- orthorhombic Sb2Sc5Si2 (Cmce, orthorhombic): ML-r2SCAN+rVV10 formation energy from the elements -1.00 eV/atom